Machine-learning estimates, not calculations

Cmce LaOS(111) on P4/nmm SrHCl(001); ML-predicted r2SCAN+rVV10; separation work 0.33 J m⁻²
Ti₃AlC(111)/TaN(101̄0) [P6̄2m] interface; ML-predicted r2SCAN+rVV10; separation work 5.85 J m⁻²
Cr(110)/CrSb(0001) interface; ML-predicted r2SCAN+rVV10; separation work 3.08 J m⁻²
Cm B4C(010) on Fm-3m KCl(100); ML-predicted r2SCAN+rVV10; separation work 0.3 J m⁻²
KAuO₂(011)/PbO(100) interface; ML-predicted r2SCAN+rVV10; separation work 0.35 J m⁻²
TaAs(103)/Zn₃Mo₂O₉(001) interface; ML-predicted r2SCAN+rVV10 (remark: this method failed a lab check: work of separation); separation work 0.69 J m⁻²
Hf(0001) on RuO2(101) (rutile structure); ML-predicted r2SCAN+rVV10 (remark: this method has passed no lab check, and failed one on pairs that react); ideal work of separation (W_sep) 5.88 J m⁻²
NbAs(001)/LiTa₃O₈(010) interface; ML-predicted r2SCAN+rVV10 (remark: this method failed a lab check: work of separation); separation work 3 J m⁻²
RuO₂(100)/NdSe(100) interface; ML-predicted r2SCAN+rVV10; separation work 2.89 J m⁻²
CaMg₂As₂(101̄1)/SnSe₂(0001) interface; ML-predicted r2SCAN+rVV10; separation work 0.45 J m⁻²
Cu(110)/MgO(100) interface; ML-predicted r2SCAN+rVV10 (remark: this method failed a lab check: work of separation); separation work 0.83 J m⁻²
YRh₂(111)/ZrS₃(001) interface; ML-predicted r2SCAN+rVV10 (remark: this method failed a lab check: work of separation); separation work 2.13 J m⁻²
Zr₃O(101̄1)/LiBr(100) interface; ML-predicted r2SCAN+rVV10 (remark: this method failed a lab check: work of separation); separation work 0.69 J m⁻²
AlAs(110)/NaLuS₂(0001) interface; ML-predicted r2SCAN+rVV10; separation work 0.3 J m⁻²
TaTe₄(100)/V₃Ge(100) interface; ML-predicted r2SCAN+rVV10; separation work 2.6 J m⁻²
P63/mmc Co(0001) on I41/a CaZnF4(001); ML-predicted r2SCAN+rVV10 (remark: this method failed a lab check: work of separation); separation work 0.59 J m⁻²
LiAlO₂(100) covered by Tl(0001); ML-predicted r2SCAN+rVV10 (remark: this method failed a lab check: a work of adhesion's change between two substrates); ideal work of separation (W_sep) 0.37 J m⁻²
TmAu(100)/TmMg(100) interface; ML-predicted r2SCAN+rVV10; separation work 2.9 J m⁻²
V₂AlC(0001)/TiRe(100) interface; ML-predicted r2SCAN+rVV10; separation work 5.83 J m⁻²
Tl(0001)/SnSe(100) [Pnma] interface; ML-predicted r2SCAN+rVV10 (remark: this method failed a lab check: work of separation); separation work 0.57 J m⁻²
Sn(110)/Y₅Si₃(101̄0) interface; ML-predicted r2SCAN+rVV10; separation work 2.33 J m⁻²
F-43m CdSe(110) on Fddd Sc2Se3(001); ML-predicted r2SCAN+rVV10; separation work 0.47 J m⁻²
PtIn₂(110)/Pd₁₆S₇(110) interface; ML-predicted r2SCAN+rVV10; separation work 2.53 J m⁻²
R-3m Ca2PI(0001) on P42/nmc HfO2(001); ML-predicted r2SCAN+rVV10; separation work 0.19 J m⁻²